Properties predicted by machine learning for known or invented materials:

With ML-r²SCAN, we obtain for TiNb4FeCu6Ni16 (space group P-42m) a volume scaling exponent of the magnetic moment of 1.1.